Machine-learned estimates follow: all values approximate what the named method would give, and none is a calculation or measurement. Some random noise has been added.

The short answer is that the estimated r2SCAN work of separation after relaxation for Pd(111) bonded to α-MoB-type MoB(112) with 0.18 ML of Ti in between (remark: not checked against measurements) is 3.07 J/m2.
With estimated r2SCAN+rVV10, the work of separation (relaxed, with the impurity staying on whichever surface gives the lower energy) for an interface holding an amount of N equivalent to 0.20 ML between Ag(001) and TiN(001) (rock salt structure) (remark: this method has passed no lab check, and failed one on pairs that react) is 1.60 J/m².
Property: relaxed separation work; system: Hf(0001)/rock salt-type LiCl(001) with 3.1 atoms/nm² of S between film and substrate (remark: not checked against measurements); estimated r2SCAN value: 0.1 J/m².
If you need the relaxed work of separation (cost per unit area of detaching the film, with the impurity on the more favourable face) for Al-ended V2AlC(0001) (211 MAX structure) covered first with a sheet density of 3.5e14 C atoms per cm² and then with Sr(111) (remark: not checked against measurements), estimated r2SCAN gives 1.7 J/m2.
Estimated r2SCAN relaxed separation work (lower of the values for leaving the impurity on the film or on the substrate) for the Cu(001)/TaSi2(0001) (C40 structure) interface with 2.5e14 atoms/cm² of C (remark: not checked against measurements): about 2.7 J/m2.
For an interface holding an amount of Cr equivalent to 2/3 ML between Pt(001) and IrO2(100) (rutile structure) (remark: not checked against measurements), the estimated r2SCAN relaxed work of separation is about 2.6 J/m2.
